Machine-learning estimates, not calculations

{"formula": "4H-SiC", "case": "interstitial tantalum diffusion, q = +5", "xc": "surrogate HSE06", "migration barrier [eV]": 2.29}
{"formula": "h-BN", "sg": "P63/mmc, no. 194", "case": "substitutional arsenic on the boron site complexed with substitutional zirconium on the boron site", "xc": "ML-estimated HSE06", "binding energy (positive if they attract) (Fermi level at the conduction band's bottom) [eV]": 0.77}